Estimates for ideal, clean interfaces

## P63/mmc NiAs(10-10) on P6/mmm SrPd5(11-21)
ML-r2SCAN+rVV10 results
work of separation per unit area: 2.62 J/m2

## CuSe2(101)/HfSiO4(110) stack
ML-r2SCAN+rVV10 results
remark: this method failed a lab check: work of separation
work of separation per unit area: 0.28 J/m2

## Cu2GeTe3(101)/SrZn2P2(0001) stack
ML-r2SCAN+rVV10 results
remark: this method failed a lab check: work of separation
work of separation per unit area: 1 J/m2

## HfIr3(111)/RuGa2(010) stack
ML-r2SCAN+rVV10 results
remark: this method failed a lab check: work of separation
work of separation per unit area: 4.08 J/m2

## Cu2CdSiTe4(001)/BaSrTi2O6(110) [perovskite (100)] stack
ML-r2SCAN+rVV10 results
work of separation per unit area: 0.56 J/m2

## LiPd(0001)/KSmS2(10-14) stack
ML-r2SCAN+rVV10 results
remark: this method failed a lab check: work of separation
work of separation per unit area: 1.21 J/m2

## K(110)/SrMoO3(110)
ML-r2SCAN+rVV10 results
remark: this method has passed no lab check, and failed one on pairs that react
interface separation energy: 0.64 J/m2

## Nb3Te(110)/Y2Ti2O7(110) stack
ML-r2SCAN+rVV10 results
remark: this method failed a lab check: work of separation
work of separation per unit area: 1.67 J/m2